| Compound | Space group | Theory | Remark | Estimated minimum direct band gap with spin-orbit coupling [eV] |
|---|---|---|---|---|
| SrPbCdO2Br2 | Cm | ML-HSE06 | - | 3.68 |
| NaPm4AuO8 | Cmmm | ML-r²SCAN | 4f levels left out | 2.36 |
| C12H12BiCl3N2 | P-1 | ML-HSE06 | - | 3.95 |
| RbAgPtCl6 | P312 | ML-HSE06 | - | 2.72 |
| CaLu2Ag2Ge2I8 | P-1 | ML-r²SCAN+rVV10 | - | 1.65 |
| N8H4O6U | C2/c | ML-HSE06 | - | 3.71 |
| C14H10TlN3Pt | C2/c | ML-HSE06 | - | 3.26 |
| Na6SrBr8 | Fm-3m | ML-HSE06 | - | 5.41 |
| ZnTa4O11 | R32 | ML-HSE06 | - | 4.87 |
| Sr6Hg3Sb4Se12 | R3 | ML-r²SCAN | - | 1.25 |
| K3TlW2O6 | P-1 | ML-r²SCAN | - | 1.60 |
| Sr3Te2Se9S2 | P1 | ML-r²SCAN+rVV10 | - | 0.92 |
| AgNa2(IO3)3 | P21/c | ML-r²SCAN | - | 3.16 |
| MgAl2Se4 | Cccm | ML-HSE06 | - | 3.39 |
| Au6Hg3La4O12 | R3 | ML-r²SCAN | - | 1.85 |
| KSb2Cl7 | P-1 | ML-r²SCAN+rVV10 | - | 3.64 |
| Nb3Sb(AsO4)6 | R3 | ML-r²SCAN | - | 2.12 |
| Ba4MgNb2NiO11 | P-1 | ML-GW (G0W0@r²SCAN) | - | 4.27 |
| Sr2ScTaN4 | P2/m | ML-r²SCAN | - | 0.42 |
| SrTh(VO4)2 | C2/c | ML-r²SCAN | - | 3.76 |
| KHg2Ta3O10 | P4/mmm | ML-r²SCAN | - | 2.09 |
| Sr3ZnTe4 | Cmmm | ML-HSE06 | - | 1.70 |
| Tl3IO5 | Cmcm | ML-r²SCAN | - | 2.00 |
| Sc4Al3BiSe9O3 | P21/m | ML-r²SCAN+rVV10 | - | 1.58 |
| Ba4SrCdTe6 | Fddd | ML-r²SCAN+rVV10 | - | 1.70 |
| FrNaGdPo2At | P-1 | ML-r²SCAN | - | 1.12 |
| Na2TlAgCl6 | R3 | ML-HSE06 | - | 2.02 |
| ZnF2 | P42/mnm | ML-GW (G0W0@r²SCAN) | - | 7.93 |
| Rb2Be3S4 | Ibam | ML-HSE06 | - | 4.44 |
| LiMnGaHg3S6 | P1 | ML-HSE06 | - | 1.78 |
| Rb2Ag2ThTe4 | C2/m | ML-HSE06 | - | 1.25 |
| Cs2ZrGeS4 | P2/m | ML-HSE06 | - | 0.95 |